Si0.71875Ge0.28125/Si0.46875Ge0.53125 on Si0.6875Ge0.3125(001) by ML-HSE06 + SOC (remark: this method failed a lab check) => electron barrier from the first layer into the second 0.16 eV
MgAg4Au(20-1) surface (space group C2/m, No. 12) by ML-r2SCAN => work function 4.26 eV
Nb4Pt5Sn5 (space group I-4, No. 82) by ML-r2SCAN => mean electron mass 0.64 m_e
Rb3Na2CuAs2(0001) surface (space group P6_3/mmc, No. 194) by ML-r2SCAN+rVV10 => ionization energy 1.60 eV
inverse spinel cobalt gallate(121) surface (space group Imma, No. 74) by ML-r2SCAN+U => ionization energy 5.95 eV
Li3LaN2 (space group Ia-3, No. 206) by ML-r2SCAN => shear modulus 38.8 GPa
SiAs12O20(211) surface (space group I23, No. 197) by ML-r2SCAN => surface energy 0.28 J/m2
ZnMn6N4(130) surface (space group Cmcm, No. 63) by ML-r2SCAN => surface energy 1.16 J/m2
Ni3AgY2Al12 (space group I4/mcm, No. 140) by ML-r2SCAN => estimated band gap 0.00 eV
SmGaSb2 (space group C222_1, No. 20) by ML-r2SCAN => plasma frequency 3.52 eV
GaAs1−xSbx (x = 0.625)/In0.125Al0.875As0.625Sb0.375 (substrate: GaAs0.5Sb0.5(001)) by ML-HSE06 + SOC (remark: this method failed a lab check) => hole barrier from the first layer into the second 0.58 eV
TaO2(100)/monoclinic ZrO2(11-1) stack by ML-r2SCAN+rVV10 (remark: this method failed a lab check) => work of separation 2.02 J/m²
Ca2NbN3(111) surface (space group C2/c, No. 15) by ML-r2SCAN => ionization energy 3.54 eV
Ho2CoC(130) surface (space group Immm, No. 71) by ML-r2SCAN => surface energy 1.37 J/m2
CePt4B (space group P6/mmm) by ML-r2SCAN => shear modulus 70 GPa
Si1−xGex (x = 0.59375)/In0.0625Al0.4375Ga0.5As (substrate: Si0.03Ge0.97(001)) by ML-HSE06 + SOC (remark: this method failed a lab check) => electron barrier from the first layer into the second 0.43 eV
ordered Mg0.125Zn0.875TeO4(100) surface (space group C2, No. 5) by ML-r2SCAN => surface energy 0.88 J/m2
BNiBi (space group Cmcm, No. 63), neutral boron vacancy defect (Vac_B), B-rich conditions by ML-r2SCAN+rVV10 => defect formation energy 1.42 eV
La6CP2S3 (space group C2/m, No. 12) by ML-r2SCAN+rVV10 => bulk modulus 84 GPa
lanthana (La2O3) (space group R-3c, No. 167) by ML-HSE06, on the structure from r2SCAN => electronic permittivity in HSE06 3.91
Mo2B/4H-SiC(0001) interface by ML-r2SCAN with HSE06 band edges (remark: this method failed a lab check) => electron barrier 1.15 eV
BaSr2RhO6 (space group Pm) by ML-r2SCAN => mean electron mass 5.8 m_e
TiPd9In2 (space group P42/mnm), (100) surface by ML-r2SCAN => work function 4.56 eV
Ca3Al2As4 (space group C2/c, No. 15), indium replacing calcium (In_Ca) by ML-r2SCAN with HSE06 band edges (remark: further charges may be stable) => transition level above valence band (+1/0) 0.65 eV